Estimates for ideal, clean interfaces

Pmmn RuB2(110) on P63/mmc Ti2GaN(0001); ML-estimated r2SCAN+rVV10; work of separation (WoS): 5.92 J/m²
TiB(101) covered by Sc(0001); ML-estimated r2SCAN+rVV10 (remark: this method has passed no lab check, and failed one on pairs that react); interfacial cleavage energy: 3.9 J/m²
Dy(0001) [P6₃/mmc] deposited on ThGe(100) [Fm-3m]; ML-estimated r2SCAN+rVV10; work of separation (WoS): 2.26 J/m²
Ti₈C₅(01-15) [R-3m] deposited on FeRh(110) [Pm-3m]; ML-estimated r2SCAN+rVV10; work of separation (WoS): 3.52 J/m²
P63/mmc AuSn(10-11) on Fm-3m Pt(110); ML-estimated r2SCAN+rVV10; work of separation (WoS): 3.2 J/m²
SiTe₂(10-10) [P-3m1] deposited on GaSe(0001) [P-6m2]; ML-estimated r2SCAN+rVV10 (remark: this method failed a lab check: work of separation); work of separation (WoS): 0.22 J/m²
Ti(10-11) [P6₃/mmc] deposited on LuRh₂(110) [Fd-3m]; ML-estimated r2SCAN+rVV10; work of separation (WoS): 5.01 J/m²
Ti₅Te₄(100) [I4/m] deposited on MgBr₂(0001) [P-3m1]; ML-estimated r2SCAN+rVV10 (remark: this method failed a lab check: work of separation); work of separation (WoS): 0.14 J/m²